Surrogate-model predictions

1. Be(0001) on Si-ended W5Si3(110) (W5Si3 structure): ML-predicted r²SCAN+rVV10 (remark: this method has passed no lab check, and failed one on pairs that react) work of separation 2.23 J/m²
2. P4/mmm NbRu(101) on Fm-3m Cu(100): ML-predicted r²SCAN+rVV10 work of separation 3.97 J/m²
3. film of Nb(110) (Im-3m) on Re(0001) (P6_3/mmc): ML-predicted r²SCAN+rVV10 work of separation 5.26 J/m²
4. film of Ta5N6(10-10) (P6_3/mcm) on Pd7Se4(100) (P2_12_12): ML-predicted r²SCAN+rVV10 work of separation 3.13 J/m²
5. I4/mcm CoSn2(100) on P63/mmc Nb2GaC(0001): ML-predicted r²SCAN+rVV10 work of separation 3.06 J/m²
6. film of SiS2(010) (Ibam) on SrMoO4(001) (I4_1/a): ML-predicted r²SCAN+rVV10 work of separation 0.36 J/m²
7. film of Ta(110) (Im-3m) on Fe3Al2Si3(001) (P-1): ML-predicted r²SCAN+rVV10 (remark: this method failed a lab check: work of separation) work of separation 4.12 J/m²
8. Fd-3m LiGa(100) on R-3 Ba2BiSbO6(01-12): ML-predicted r²SCAN+rVV10 (remark: this method failed a lab check: work of separation) work of separation 0.83 J/m²
9. film of VNi3(001) (I4/mmm) on Bi2Ru2O7(100) (Fd-3m): ML-predicted r²SCAN+rVV10 work of separation 3.16 J/m²
10. Fm-3m Au(110) on P213 PdGa(100): ML-predicted r²SCAN+rVV10 work of separation 2.36 J/m²
11. Fm-3m SrSe(100) on P213 RuSi(100): ML-predicted r²SCAN+rVV10 work of separation 1.02 J/m²
12. Ca(111)/MoSi-terminated Mo3Si(001) (A15 structure): ML-predicted r²SCAN+rVV10 (remark: this method has passed no lab check, and failed one on pairs that react) work of separation 2.37 J/m²
13. R-3m PtCoO2(0001) on P4/mmm MnPd(110): ML-predicted r²SCAN+rVV10 work of separation 4.99 J/m²
14. I4/mmm TiAl3(001) on I4/mmm Sr4P2O(001): ML-predicted r²SCAN+rVV10 (remark: this method failed a lab check: work of separation) work of separation 1.02 J/m²
15. film of NbSe2(0001) (P6_3/mmc) on CaAgAs(0001) (P-62m): ML-predicted r²SCAN+rVV10 (remark: this method failed a lab check: work of separation) work of separation 0.92 J/m²
16. film of ZrW2(110) (Fd-3m) on YPo(100) (Fm-3m): ML-predicted r²SCAN+rVV10 work of separation 2.45 J/m²
17. Ru(0001)/LaOCl(001) (matlockite structure): ML-predicted r²SCAN+rVV10 (remark: this method failed a lab check: a work of adhesion's change between two substrates) work of separation 0.86 J/m²
18. Ni(111) on GeO2(110) (rutile structure): ML-predicted r²SCAN+rVV10 (remark: this method failed a lab check: a work of adhesion's change between two substrates) work of separation 1.49 J/m²
19. film of Ta5Si3(110) (I4/mcm) on TbZn(110) (Pm-3m): ML-predicted r²SCAN+rVV10 work of separation 3.27 J/m²
20. film of TaNi3(001) (Pmmn) on Hf3Si2(100) (P4/mbm): ML-predicted r²SCAN+rVV10 work of separation 4.09 J/m²
21. film of Pt2Ge(10-10) (P-62m) on BaMg2Sb2(0001) (P-3m1): ML-predicted r²SCAN+rVV10 (remark: this method failed a lab check: work of separation) work of separation 1.95 J/m²
22. film of Sb2Te2Se(0001) (R-3m) on NiTiO3(0001) (R-3): ML-predicted r²SCAN+rVV10 work of separation 0.62 J/m²
23. film of YAlO3(100) (Pnma) on Ca2ZnN2(001) (I4/mmm): ML-predicted r²SCAN+rVV10 work of separation 0.9 J/m²
24. Fm-3m Cu(100) on R-3c Cr2O3(0001): ML-predicted r²SCAN+rVV10 (remark: this method failed a lab check: work of separation) work of separation 1.78 J/m²
25. film of Tb(10-11) (P6_3/mmc) on ScB2(10-11) (P6/mmm): ML-predicted r²SCAN+rVV10 work of separation 2.69 J/m²
26. Pm-3m NiAl(110) on Fm-3m PtSn2(111): ML-predicted r²SCAN+rVV10 work of separation 1.68 J/m²
27. film of Pd3Sn(100) (Pm-3m) on VH2(110) (Fm-3m): ML-predicted r²SCAN+rVV10 work of separation 3.27 J/m²
28. film of SrAg5(10-10) (P6/mmm) on NbSb2(20-1) (C2/m): ML-predicted r²SCAN+rVV10 work of separation 1.81 J/m²
29. film of TaTe4(100) (P4/mcc) on Nb4N5(001) (I4/m): ML-predicted r²SCAN+rVV10 work of separation 0.89 J/m²
30. AgMg(110)/HfO2(110) (polar orthorhombic hafnia structure): ML-predicted r²SCAN+rVV10 (remark: this method failed a lab check: a work of adhesion's change between two substrates) work of separation 1.43 J/m²
31. film of AlTaO4(010) (Pbcn) on MgSe2(100) (Pa-3): ML-predicted r²SCAN+rVV10 work of separation 0.98 J/m²
32. film of RuB2(001) (Pmmn) on Ti2O(10-10) (P-3m1): ML-predicted r²SCAN+rVV10 work of separation 6.39 J/m²